To the reader: each result here is what a machine-learned model estimates the named functional would give, not a calculation or measurement. Some random noise has been added.

The ML-estimated r2SCAN prediction for the work of separation after relaxation of Nb(110) deposited over 0.81 ML of B on Zr-ended CaZrO3(010) (orthorhombic perovskite structure) (remark: not checked against measurements) is 1.6 J/m2.
Evaluating the film-substrate work of separation (including relaxation, with the impurity remaining on the surface where it is more stable) for the Ni(001)/rock salt-type TiN(001) interface after the addition of an amount of S equivalent to 3/4 ML (remark: this method has passed no lab check, and failed one on pairs that react) with ML-estimated r2SCAN+rVV10 gives about 1.6 J/m2.
Next is the Pd(001)/RuO2(101) (rutile structure) boundary decorated with an amount of C equivalent to 0.15 ML (remark: not checked against measurements), where ML-estimated r2SCAN puts the relaxed work of separation (impurity left on the energetically preferred surface) at 1.83 J/m².
Modelling Mo(110) on AlPO4(10-12) (berlinite structure) with B at an areal density of 10.4 nm^-2 between them (remark: this method failed a lab check: a work of adhesion's change between two substrates) with ML-estimated r2SCAN+rVV10, one finds that the relaxed separation work is about 1.17 J/m2.
ML-estimated r2SCAN+rVV10 relaxed separation work for In(101) on Mn5Si3-type Ti5Si3(10-10) with 2.6e14 atoms/cm² of Mn between them (remark: this method has passed no lab check, and failed one on pairs that react): 1.98 J/m².
The ML-estimated r2SCAN+rVV10 number for the interfacial work of separation of an overlayer of CuAu(101) on Ta2Si(112) (CuAl2 structure) with Cr at an areal density of 9.7 nm^-2 at the buried interface (remark: this method has passed no lab check, and failed one on pairs that react) is 3.6 J/m2.
The work of separation (relaxed separated slabs minus the joined interface, per unit area, with the impurity on its preferred side) obtained with ML-estimated r2SCAN for the Cu(111)/WSi2(001) (molybdenum disilicide structure) stack with 7.3e14 atoms/cm² of F between the layers (remark: not checked against measurements) is 0.1 J/m2.
Turning to Ni(001) bonded to baddeleyite-type ZrO2(-111) with 6.8 atoms/nm² of S in between (remark: not checked against measurements), the ML-estimated r2SCAN relaxed film-substrate work of separation amounts to 0.4 J/m².
